Rough figures, taken from calculations and perturbed at random.

Modelling the (Ga_Al–N_O) defect complex in θ-Al2O3 with approximate HSE06, one finds that the Eb (positive if bound) for neutral defects is about 0.7 eV.
Note that the approximate HSE06 Eb (positive if bound) for neutral defects for the (Y_Zr–H_i) defect complex in zircon-type ZrSiO4 is about 6.34 eV.
The value we adopt for the approximate HSE06 Eb (positive if bound) for neutral defects of the (C_As–H_i) defect complex in AlAs is about 3.30 eV.
Result for the (B_Si–O_C) defect complex in 4H-SiC, approximate HSE06 level, Eb (positive if bound) for neutral defects: 3.31 eV.
For the Eb (positive if bound) for neutral defects for the (C_N–v_N) defect complex in GaN, the approximate HSE06 value is about 2.96 eV.
For the (O_N–v_Si) defect complex in Si2N2O (Cmc21) (remark: O_N–v_Si can rearrange into a lower defect; v_Si can rearrange into a lower defect), the approximate HSE06 Eb (positive if bound) for neutral defects is about 5.2 eV.
Evaluating the Eb (positive if bound) for neutral defects for S on Ge's site next to interstitial H in diamond-cubic Ge (Fd-3m) with approximate HSE06 gives about 2.0 eV.
The approximate HSE06 functional places the Eb (positive if bound) for neutral defects for the (La_Hf–La_Hf) defect complex in zircon-type HfSiO4 at about -0.14 eV.
For the Eb (positive if bound) for neutral defects of the (P_Si–H_i) defect complex in beta-Si3N4 (P63/m), approximate HSE06 yields about 3.90 eV.
According to approximate HSE06, the Eb (positive if bound) for neutral defects for Ga on As's site next to Zn on Ga's site in zinc-blende GaAs (F-43m) equals 0.88 eV.
For the (S_Si–S_Si) defect complex in Si, the Eb (positive if bound) for neutral defects at the approximate HSE06 level of theory is 2.12 eV.
The predicted Eb (positive if bound) for neutral defects for the (Cu_Zn–H_i) defect complex in ZnO, using approximate HSE06, is about 1.6 eV.
For the Eb (positive if bound) for neutral defects for the (Ba_Hf–W_Hf) defect complex in baddeleyite-type HfO2 (remark: the host may rearrange around Ba_Hf(0)), the approximate HSE06 value is about 5.1 eV.
If approximate HSE06 is used for the (Ta_Mo–v_S) defect complex in molybdenite (MoS2) (P63/mmc), the resulting Eb (positive if bound) for neutral defects is 0.05 eV.
Result for the (N_O–v_Sc) defect complex in cubic Sc2O3 (Ia-3), approximate HSE06 level, Eb (positive if bound) for neutral defects: 4.40 eV.
